# Machine-learning estimates for materials that may not exist (not calculations)

With ML-r2SCAN, we obtain for Sc5As2O2 [Cmce] a shear modulus of 56 GPa.
Calculations on Y2Te2S [Fddd] with ML-r²SCAN+rVV10 yield a shear modulus of 25.6 GPa.